# Predictions of a model fitted to DFT for real and hypothetical materials (not calculations)

non-crystalline (CaO)$_{0.558}$(Al$_2$O$_3$)$_{0.212}$(BaO)$_{0.23}$
functional: ML-r2SCAN+rVV10
remark: a learned potential made the glass
Young's modulus: 70 GPa

Zn (10$\bar{1}$0)/ML GaS
functional: ML-r2SCAN+rVV10 with HSE06 band edges
remark: this method failed a lab check
electron barrier: 0.74 eV

(0001) Ni4TmB surface (space group P6/mmm)
functional: an ML model of the study of adsorption in HSE06+D4 (starting from r2SCAN's structures)
adsorption energy of H by HSE06+D4: -1.13 eV

Pnnm NiSb2(110) on P21/m PbTi3O7(001)
functional: ML-r2SCAN+rVV10
remark: this method failed a lab check
work of separation: 0.59 J/m²